Surrogate-model predictions

## CoAl (110)/BaSO4 (100) (baryte structure)
ML-estimated r²SCAN+rVV10 results
remark: this method failed a lab check: a work of adhesion's change between two substrates
ideal work of separation: 0.5 J/m²